Approximate values: calculated results with some random noise added.

Note that the approximate r2SCAN+rVV10 W_sep for a film of Nb5B6 (010) on strontium selenide (100) (remark: this method failed a lab check: work of separation) is 0.84 J m⁻².
The W_sep obtained with approximate r2SCAN+rVV10 for Pm-3m Ca3BiN(100) on P21 HfZrO4(001) [ferroelectric hafnia (100)] is about 2.20 J m⁻².
For reference, the approximate r2SCAN+rVV10 W_sep for a film of VTc (100) on Bi2Se3O10 (11-1) (remark: this method failed a lab check: work of separation) is about 4.51 J m⁻².
When Im-3m Fe(110) on Cmcm YSi(010) is treated with approximate r2SCAN+rVV10, the W_sep is about 2.7 J m⁻².
Note that the approximate r2SCAN+rVV10 W_sep for a film of Cu2SiSe3 (010) on NaInSe2 (10-14) is 1.03 J m⁻².
With approximate r2SCAN+rVV10, the W_sep for a film of copper(II) sulfide (0001) on pentamolybdenum trisilicide (110) is about 2.69 J m⁻².
For a film of ScNi2 (100) on dimolybdenum nitride (001), we find the approximate r2SCAN+rVV10 W_sep to be 3.4 J m⁻².
Approximate r2SCAN+rVV10 puts the W_sep for Sr(001) on La2SiO5(−101) (X1 oxyorthosilicate structure) (remark: this method failed its lab check) at about 0.32 J m⁻².
Estimated W_sep for a film of dititanium nitride (110) on Ni3Sn4 (20-1) (approximate r2SCAN+rVV10): about 3.80 J m⁻².
Here the W_sep for a film of PtTe (0001) on sodium chloride (100) (remark: this method failed a lab check: work of separation) is given by approximate r2SCAN+rVV10 as 0.16 J m⁻².
